Estimated by a model fitted to DFT

At the estimated r²SCAN+rVV10 level, Pmn21 WTe2(001) on Fm-3m NbN(100) shows a work per unit area to separate the interface into two free surfaces of 1.03 J m⁻².